Estimates for ideal, clean interfaces

Q: What does ML-predicted r2SCAN+rVV10 give for P6222 NbGe2(10-10) on Fm-3m Au(110)?
A: The work of separation W<sub>sep</sub> is 2.6 J/m^2.

Task: estimate the ML-predicted r2SCAN+rVV10 result for Pm-3m ScAl3(100) on Fm-3m TaC(100).
Answer: work of separation W<sub>sep</sub> 1.9 J/m^2